rhombohedral Sr₂Au₃Zn₄Sn (space group R3̄m, #166) was studied in ML-r2SCAN meta-GGA, where its unscreened plasma frequency equals 4.56 eV. Within ML-r2SCAN meta-GGA, Zr3TaRu4 (space group R-3m) is found to have an unscreened plasma frequency of 4.33 eV. Ca2AuSn (space group P4/mmm) was studied in ML-r2SCAN meta-GGA, where its unscreened plasma frequency equals 5.57 eV. Within ML-r2SCAN meta-GGA, Zr2Pd2Zn (space group P4/mbm) is found to have an unscreened plasma frequency of 3.79 eV. CaPtIn (space group P4/nmm) was studied in ML-r2SCAN+rVV10, where its unscreened plasma frequency equals 4.77 eV. Within ML-r2SCAN+rVV10, from the Fermi surface, KSn11Al20 (space group P4/mmm) is found to have an average Drude plasma frequency of 4.66 eV. hexagonal SmPdGa (space group P6̄2m, #189) was studied in ML-r2SCAN meta-GGA, where its unscreened plasma frequency equals 3.68 eV. monoclinic Ba₃RhIn (space group C2/m, #12) was studied in ML-r2SCAN meta-GGA, where its unscreened plasma frequency equals 1.86 eV. tetragonal Sr₂CaAg₂ (space group P4/mbm, #127) was studied in ML-r2SCAN meta-GGA, where its unscreened plasma frequency equals 3.16 eV. Within ML-r2SCAN meta-GGA, NbSi24W2 (space group Pnc2) is found to have an unscreened plasma frequency of 1.86 eV. Within ML-r2SCAN meta-GGA, orthorhombic InFe₈Ge₇Ru₁₆ (space group Pnnm, #58) is found to have an unscreened plasma frequency of 3.21 eV. Within ML-r2SCAN meta-GGA, tetragonal Al₃Ni₂₀SbAs₄ (space group P4/mmm, #123) is found to have an unscreened plasma frequency of 2.49 eV. Within ML-r2SCAN meta-GGA, monoclinic Ca₃Ag₂Au₄ (space group C2/m, #12) is found to have an unscreened plasma frequency of 4.97 eV. Within ML-r2SCAN meta-GGA, tetragonal Ag₆GaSn (space group P4/mmm, #123) is found to have an unscreened plasma frequency of 7.44 eV. Within ML-r2SCAN meta-GGA, orthorhombic CoCuAl₃ (space group Cmcm, #63) is found to have an unscreened plasma frequency of 4.39 eV. Ba8Sn2Ga (space group C2/m) was studied in ML-r2SCAN meta-GGA, where its unscreened plasma frequency equals 1.24 eV. Hf3Rh2Ni (space group Cmmm) was studied in ML-r2SCAN meta-GGA, where its unscreened plasma frequency equals 5.33 eV. Within ML-r2SCAN meta-GGA, orthorhombic NiCo₄ZnIn₂ (space group Imma, #74) is found to have an unscreened plasma frequency of 4.59 eV. hexagonal FePd₄Ga₃ (space group P6₃/mmc, #194) was studied in ML-r2SCAN meta-GGA, where its unscreened plasma frequency equals 4.19 eV. rhombohedral Hf₃Mn₃Si₂Ge₄ (space group R3̄, #148) was studied in ML-r2SCAN meta-GGA, where its unscreened plasma frequency equals 1.97 eV. Mn2Ir5Pt2 (space group P-1) was studied in ML-r2SCAN meta-GGA, where its unscreened plasma frequency equals 2.99 eV. Within ML-r2SCAN meta-GGA, Ba3Ir3In (space group Cmcm) is found to have an unscreened plasma frequency of 2.28 eV. Within ML-r2SCAN meta-GGA, BAu2Al2 (space group P4/nmm) is found to have an unscreened plasma frequency of 5.68 eV. Within ML-r2SCAN meta-GGA, La3Au4Al4 (space group Immm) is found to have an unscreened plasma frequency of 3.64 eV. Within ML-r2SCAN meta-GGA, orthorhombic ZrNb₂Fe₃Ni₁₈ (space group Fmmm, #69) is found to have an unscreened plasma frequency of 2.55 eV. Within ML-r2SCAN meta-GGA, orthorhombic ScTiRh₂ (space group I2₁2₁2₁, #24) is found to have an unscreened plasma frequency of 4.07 eV. Within ML-r2SCAN meta-GGA, tetragonal LaSe₂Cu₃ (space group P4/mmm, #123) is found to have an unscreened plasma frequency of 2.12 eV. monoclinic Sr₄Pt₂Zn (space group Cm, #8) was studied in ML-r2SCAN meta-GGA, where its unscreened plasma frequency equals 2.28 eV. orthorhombic LiNbP (space group Pnma, #62) was studied in ML-r2SCAN meta-GGA, where its unscreened plasma frequency equals 3.18 eV. orthorhombic VPd₄Au (space group Pmmm, #47) was studied in ML-r2SCAN meta-GGA, where its unscreened plasma frequency equals 3.66 eV. Within ML-r2SCAN meta-GGA, tetragonal Y₂In₄GeSn₃ (space group P4̄m2, #115) is found to have an unscreened plasma frequency of 4.54 eV. Within ML-r2SCAN meta-GGA, orthorhombic BaFe₂Ga₃ (space group Cmcm, #63) is found to have an unscreened plasma frequency of 1.67 eV.